Fe(110) on La2SiO5(−101) (X1 oxyorthosilicate structure) / ML-r2SCAN+rVV10 with HSE06 band edges / Schottky barrier to the conduction band: 2.41 eV
ordered Mg0.5Hg0.25Zn0.25Se (Pm) / ML-r2SCAN / high-frequency dielectric constant ε_∞ (r2SCAN): 5.86
NbLa on a HfO2 substrate / ML-r2SCAN (remark: a learned potential made the glass) / work of adhesion W_ad for rigid separation: 2.85 J/m^2
europium(II) molybdate (I41/a), (112) face / ML-r2SCAN+U / E_vac − E_VBM: 4.11 eV
amorphous (Al2O3)0.37(HfO2)0.315(ZrO2)0.315 / ML-r2SCAN with HSE06's shift (remark: a learned potential made the glass; this method failed a lab check) / predicted band gap energy by the Tauc method: 5.51 eV
AgIrO2 (silver iridium oxide) (P2/m), (103) face / ML-RPBE / energy of nitrogen adsorption with the revised Perdew–Burke–Ernzerhof (RPBE) functional: 0.51 eV
Li8ZrO6 (lithium zirconium oxide) (Ia-3) / ML-r2SCAN / G-modulus: 69 GPa
La3Rh7Sn2 intermetallic (R-3m) / ML-r2SCAN (remark: without LO-TO splitting) / highest optical phonon frequency at Γ: 247 1/cm